Machine-learning estimates, not calculations

| Compound | Space group | System | Theory | Result |
|---|---|---|---|---|
| β-Ga2O3 | C2/m | interstitial N neighboring an O self-interstitial (N_{i}–O_{i}) | ML-predicted DFT-HSE06 | binding energy E_b (positive if bound) for neutral pair from neutral constituents 0.65 eV |
| alpha-Al2O3 | R-3c | Fe on Al's site next to interstitial Cu | ML-estimated DFT-HSE06 | binding energy E_b (positive if bound) for Fe_{Al}^{0} + Cu_{i}^{+} -> (Fe_{Al}-Cu_{i})^{+} 0.54 eV |
| ZnO | - | N substituting for O neighboring interstitial Ni (N_{O}–Ni_{i}) | ML-estimated DFT-HSE06 | binding energy E_b (positive if bound) for N_{O}^{0} + Ni_{i}^{2+} -> (N_{O}-Ni_{i})^{2+} 0.49 eV |
| GaAs | - | C substituting for As neighboring Fe substituting for Ga (C_{As}–Fe_{Ga}) | ML-predicted DFT-HSE06 | binding energy E_b (positive if bound) for E_F at the VBM 0.05 eV |
| α-quartz SiO2 | P3221 | Li substituting for Si neighboring interstitial C (Li_{Si}–C_{i}) | surrogate DFT-HSE06 | binding energy E_b (positive if bound) for Li_{Si}^{-} + C_{i}^{+} -> (Li_{Si}-C_{i})^{0} 5.14 eV |
| alpha-quartz GeO2 | P3121 | P substituting for O neighboring Sb substituting for Ge (P_{O}–Sb_{Ge}) | estimated DFT-HSE06 | binding energy E_b (positive if bound) for P_{O}^{-} + Sb_{Ge}^{+} -> (P_{O}-Sb_{Ge})^{0} 1.76 eV |
| AlN | - | Sc substituting for Al neighboring interstitial Na (Sc_{Al}–Na_{i}) | surrogate DFT-HSE06 | binding energy E_b (positive if bound) for Sc_{Al}^{0} + Na_{i}^{-} -> (Sc_{Al}-Na_{i})^{-} 0.84 eV |
| rutile (TiO2) | - | Hf substituting for Ti neighboring Na substituting for Ti (Hf_{Ti}–Na_{Ti}) | ML-predicted DFT-HSE06 | binding energy E_b (positive if bound) for Hf_{Ti}^{0} + Na_{Ti}^{3-} -> (Hf_{Ti}-Na_{Ti})^{3-} -0.09 eV |
| molybdenite (MoS2) | P63/mmc | B substituting for Mo neighboring Ta substituting for Mo (B_{Mo}–Ta_{Mo}) | estimated DFT-HSE06 | binding energy E_b (positive if bound) for B_{Mo}^{0} + Ta_{Mo}^{-} -> (B_{Mo}-Ta_{Mo})^{-} 0.21 eV |
| CuAu-I ordered In0.5Ga0.5As | P-4m2 | P substituting for Ga neighboring Te substituting for As (P_{Ga}–Te_{As}), ordered alloy | ML-DFT-HSE06 | binding energy E_b (positive if bound) for E_F at the VBM -0.57 eV |
| GaP | - | O substituting for P neighboring interstitial Be (O_{P}–Be_{i}) | estimated DFT-HSE06 | binding energy E_b (positive if bound) for O_{P}^{+} + Be_{i}^{2+} -> (O_{P}-Be_{i})^{3+} -0.59 eV |
| GaN | - | interstitial C neighboring interstitial F (C_{i}–F_{i}) | ML-predicted DFT-HSE06 | binding energy E_b (positive if bound) for E_F at the VBM 1.03 eV |
| 4H-SiC | P63mc | S substituting for C neighboring S substituting for C (S_{C}–S_{C}) | ML-DFT-HSE06 | binding energy E_b (positive if bound) for S_{C}^{0} + S_{C}^{+} -> (S_{C}-S_{C})^{+} 0.33 eV |
| diamond cubic Si | Fd-3m | Bi on Si's site next to I on Si's site | ML-estimated DFT-HSE06 | binding energy E_b (positive if bound) for neutral pair from neutral constituents 1 eV |
| bixbyite In2O3 | Ia-3 | Ge on In's site next to interstitial Na | estimated DFT-HSE06 | binding energy E_b (positive if bound) for Ge_{In}^{+} + Na_{i}^{+} -> (Ge_{In}-Na_{i})^{2+} -0.17 eV |
| cuprite (Cu2O) | - | interstitial Co neighboring interstitial Na (Co_{i}–Na_{i}) | ML-predicted DFT-HSE06 | binding energy E_b (positive if bound) for Co_{i}^{-} + Na_{i}^{+} -> (Co_{i}-Na_{i})^{0} 0.64 eV |